Estimated by a model fitted to DFT

cubic CaS(100) on trigonal SrZn₂As₂(10-11) | estimated r2SCAN+rVV10 | work of separation 0.87 J m⁻²
H-phase Ti₂AlN(0001) on rhombohedral YOF(0001) | estimated r2SCAN+rVV10 (remark: this method failed a lab check: work of separation) | work of separation 1.09 J m⁻²
tetragonal Hf₂Ge(101) on orthorhombic AlGaN₂(100) [wurtzite (11-20)] | estimated r2SCAN+rVV10 (remark: this method failed a lab check: work of separation) | work of separation 2.49 J m⁻²
Fm-3m NiSi2(111) on P4/mmm PdHg(111) | estimated r2SCAN+rVV10 | work of separation 2.58 J m⁻²